Estimates from a network trained on simulations for known or invented materials:

[an ML model of an optimally tuned hybrid with spin-orbit coupling] cubic Zn₂SiO₄ (Fd3̄m): estimated electronic band gap = 5.79 eV
[ML-r2SCAN+rVV10] cubic NdMnO₃ (Pm3̄m): shear modulus = 97 GPa